Estimates for ideal, clean interfaces

## WB(001) (I41/amd)/Zr2Si(001) (I4/mcm)
estimated r2SCAN+rVV10 results
work of separation: 4.44 J/m²